Estimated by a model fitted to DFT

At the surrogate r2SCAN+rVV10 level, tetragonal diiron boride (001) on top of orthorhombic molybdenum digermanide (101) shows a separation work of 3.8 J m-2. At the surrogate r2SCAN+rVV10 level, monoclinic Nb₂Se(100) on top of tetragonal dititanium nitride (110) shows a separation work of 2.7 J m-2. According to surrogate r2SCAN+rVV10, tetragonal dimolybdenum nitride (001) on top of orthorhombic FeAl₆(100) has a separation work of 3.1 J m-2. At the surrogate r2SCAN+rVV10 level, Fm-3m Co2MnGa(110) on P-42m AgIn5Se8(001) (remark: this method failed a lab check: work of separation) shows a separation work of 1.3 J m-2. According to surrogate r2SCAN+rVV10, R-3m B13C2(0001) on Fm-3m Pd(100) has a separation work of 4.4 J m-2. According to surrogate r2SCAN+rVV10, orthorhombic chromium monoboride (010) on top of wurtzite-kesterite Ag₂ZnSiS₄(010) (remark: this method failed a lab check: work of separation) has a separation work of 1.9 J m-2. At the surrogate r2SCAN+rVV10 level, orthorhombic Zr₃AlN(001) on top of rhombohedral bismuth(0001) shows a separation work of 1.6 J m-2. According to surrogate r2SCAN+rVV10, cubic niobium-tin(110) on top of cubic ceria(110) (remark: this method failed a lab check: work of separation) has a separation work of 3.1 J m-2. According to surrogate r2SCAN+rVV10, lithium(110)/sodium oxide (110) (remark: this method failed a lab check: a work of adhesion's change between two substrates) has an ideal work of separation (W_sep) of 1 J m-2. According to surrogate r2SCAN+rVV10, tetragonal Mo₃B₂(100) on top of cubic aluminum arsenide (110) (remark: this method failed a lab check: work of separation) has a separation work of 2.6 J m-2. According to surrogate r2SCAN+rVV10, rhombohedral potassium lutetium sulfide (0001) on top of orthorhombic Pb₂OClF(001) has a separation work of 0.3 J m-2. At the surrogate r2SCAN+rVV10 level, CsCl-type VTc(111) on top of cubic SrPd₂(111) shows a separation work of 2.5 J m-2. According to surrogate r2SCAN+rVV10, Pm-3m Ni3Si(100) on P42/nmc HfO2(001) (remark: this method failed a lab check: work of separation) has a separation work of 2 J m-2. At the surrogate r2SCAN+rVV10 level, Pbcm PbO(100) on P-3m1 Mg3Sb2(10-11) shows a separation work of 0.4 J m-2. According to surrogate r2SCAN+rVV10, orthorhombic iron monoboride (210) on top of cubic barium stannate (100) (remark: this method failed a lab check: work of separation) has a separation work of 1.6 J m-2. According to surrogate r2SCAN+rVV10, cubic LaPd₃(100) on top of orthorhombic antimony selenide (101) (remark: this method failed a lab check: work of separation) has a separation work of 1.9 J m-2.